Output of a DFT surrogate for real and hypothetical materials (not first-principles results):

[ML-r²SCAN+rVV10] thallium tetrachlorozincate (P2_1): energy spacing of the two uppermost valence bands = 0.012 eV
[ML-r2SCAN] ZrO(SeO3) (Pnma): energy spacing of the two uppermost valence bands = 0.000 eV